# Approximate values from a learned model for possibly hypothetical materials (not simulated directly)

[ML-HSE06] lithium lutetium niobium oxide LiLu2Nb3O8 (C2/c): predicted VBM–CBM gap = 2.08 eV
[ML-r2SCAN+rVV10 with HSE06 band edges] Fm-3m CeO2(110) on C2/c Y2SiO5(20-1): Ev(film) - Ev(substrate) = -0.01 eV
[ML-PBEsol] strontium zirconium nitride SrZr3N4 (Pm-3m): ρ(300 K) = 23.1 micro-ohm cm
[ML-HSE06] Mg2MnMo2Pb3O12 (R3): predicted VBM–CBM gap = 2.06 eV
[ML-HSE06 + SOC] In0.5Ga0.5As0.5P0.5/GaAsSb (Sb content 12.5%) heterojunction, pseudomorphic on GaAs(001) (remark: this method failed a lab check): Ec(second layer) - Ec(first layer) = 0.06 eV
[ML-GW (G0W0@r2SCAN)] KAg3S2 (Fd-3m): predicted VBM–CBM gap = 2.68 eV
[ML-r2SCAN+rVV10] copper aluminum selenide Cu3Al2Se10 (C2/m), (001) slab: surface energy σ = 0.22 J m-2
[ML-r2SCAN] TiSb2/AlSb(001) metal-semiconductor junction: interfacial energy σ = 0.98 J m-2
[ML-r2SCAN] MgGa2HfN4 (I-42m), (106) surface: surface energy σ = 2.01 J m-2
[ML-r2SCAN with hybrid band edges] Ti0.8Lu0.2O1.9/GaN (remark: a learned potential made the glass; this method failed a lab check): conduction band offset (CBO, the insulator relative to the semiconductor) = 0.71 eV
[ML-r2SCAN+rVV10] amorphous Ni91Y9 oxide (remark: a learned potential made the glass): modulus of elasticity = 105 GPa
[ML-HSE06] Sr2AlFeAs2O2 (Pmmm): predicted VBM–CBM gap = 0.32 eV
[ML-r2SCAN] intermetallic Zr4CuGa (P4/mcc): predicted VBM–CBM gap = 0.00 eV
[ML-r2SCAN+rVV10 with HSE06 band edges] monolayer WSe2/RuO2(110) interface (remark: this method failed a lab check): n-SBH = 1.63 eV
[ML-r2SCAN] intermetallic InZrCu (I4mm), (102) slab: surface energy σ = 1.45 J m-2
[ML-HSE06] Al2O3 (R-3c), Mg on Al's site (remark: further charges may be stable): ε(1−/0) − Ev = 0.69 eV
[ML-r2SCAN+rVV10 with HSE06 band edges] Pa-3 SrN2O6(110) on Cm B4C(010): Ev(film) - Ev(substrate) = -3.39 eV
[ML-r2SCAN+rVV10 with HSE06 band edges] orthorhombic BaAu2P4(001) grown on cubic GaAs(100): Ev(film) - Ev(substrate) = -0.16 eV
[ML-r2SCAN] hafnium technetium boride Hf2Tc5B4 (Fmmm): plasma frequency = 3.41 eV
[ML-r2SCAN] amorphous Ta45Si32Ag13Sr10 oxide (remark: a learned potential made the glass): predicted band gap including tail states = 3.61 eV
[ML-r2SCAN+U] calcium chromium oxide Ca7CrO16 (P2/m): conduction-band effective mass = 12.1 m_e
[ML-r2SCAN+rVV10 with HSE06 band edges] Ba2TiTe4 (P21/m), W on Ti's site (remark: further charges may be stable): ε(1−/0) − Ev = 1.73 eV
[ML-r2SCAN+U] beta-dinickel diphosphate: ΔHf = -2.09 eV/atom
[ML-HSE06] rubidium vanadium selenide Rb2VSe5 (C2), (101) slab, from the bulk band edges: ionization energy = 4.99 eV
[ML-r2SCAN] NbTc2 (Fd-3m), (110) surface: surface energy σ = 2.79 J m-2
[ML-r2SCAN+rVV10 with HSE06 band edges] tetragonal Ag2BaGeS4(001) with a TiSi2(001) [Fddd] overlayer (remark: this method failed a lab check): n-SBH = 0.62 eV
[ML-r2SCAN with HSE06 band edges] ScIr2 on Si(001), with segregated Se (remark: this method failed a lab check): n-SBH = 0.38 eV
[ML-r2SCAN+U] Sr4V2ZnTeO12 (R-3): modulus of rigidity = 44.2 GPa
[ML-r2SCAN] intermetallic Ta6WMn (I4/mmm): bulk modulus B0 = 211 GPa
[ML-r2SCAN+U and HSE06] Na3CaFe2(PO4)3 (C2/c): high-frequency dielectric constant = 2.74
[ML-r2SCAN] SrTe2O7 (P-1), (110) surface, from the bulk band edges: ionization energy = 7.21 eV
[ML-r2SCAN+rVV10] Co(0001)/B-ended ZrB2(0001) interface (remark: this method failed a lab check): reversible work per unit area to separate the interface into two free surfaces = 5.15 J m-2